Properties predicted by machine learning for possibly hypothetical materials (not simulated directly)

Calculations on BaCr6Cu3Pb2O24 [No. 19] with ML-DFT-r2SCAN yield an energy separation to the next conduction band of 0.01 eV.